| Compound | Symmetry | System | Theory | Remark | Result |
|---|---|---|---|---|---|
| Mo(110) bonded to Sn-terminated SrSnO$_{3}$(010) | - | - | ML-r2SCAN+rVV10 with HSE06 band edges | - | Schottky barrier Φ$_{n}$ 0.2 eV |
| Cs$_{3}$TaSeS$_{3}$ | R3m | - | ML-HSE06 | - | predicted E$_{g}$ 3.7 eV |
| LuSc2 | P6/mmm | - | ML-r²SCAN | - | ΔE$_{f}$ 0.0 eV per atom |
| Mo$_{2}$Mn$_{2}$CuSn$_{2}$B$_{2}$ | Cmmm | - | ML-r²SCAN | - | bulk modulus B 134 GPa |
| Au7GaGe2 | Cmmm | - | ML-r²SCAN | - | ΔE$_{f}$ 0.0 eV per atom |
| WTeSe | R3m | O incorporated on the Se sublattice (O$_{Se}$) | ML-HSE06 | further charges may be stable | (+/0) charge transition level above the VBM 0.0 eV |
| Cu2MnSnO4 | C2/m | - | ML-r2SCAN+U | - | bulk modulus B 128 GPa |
| (100)-oriented MgSc$_{2}$HfO$_{6}$ surface | P4$_{3}$22 | - | ML-r²SCAN | - | surface energy σ 1.5 J/m^2 |